Neural-network predictions for possibly hypothetical materials.

When amorphous Y35La29Al20Si16 oxide is calculated with ML-r2SCAN+rVV10 (remark: a learned potential made the glass), the mass density (ρ) is 4.9 g/cc.
When amorphous Fe42Co39Ni19 is calculated with ML-DFT-r2SCAN (remark: a learned potential made the glass), the energy of formation is 0.1 eV per atom.
We ran an ML model of a dielectric-dependent hybrid + SOC on PbSnO3/KSbO3 on KTaO3(001) (remark: this method failed a lab check) and found that its valence band lineup (first layer measured from the second layer) is 0.8 eV.
When a N dopant on an O site (N_{O}) in InPO4 [Cmcm] is calculated with ML-r2SCAN with HSE06 band edges (remark: further charges may be stable), the (0/+) donor level above the valence band is 0.4 eV.
When Re2Pd3 [R-3m] is calculated with ML-DFT-r2SCAN, the plasma energy is 6.1 eV.
When Hf3VTe6 [P-31m] is calculated with ML-DFT-PBEsol, the shear modulus μ is 36 GPa.
We ran ML-r2SCAN+rVV10 on the (11-2) surface of Hf2MoO6 [P21/c] and found that its surface energy σ is 1.6 J m-2.
We ran ML-r2SCAN+rVV10 on the NiSi2 (110)/ZrNCl monolayer contact and found that its unrelaxed W_sep is 0.3 J m-2.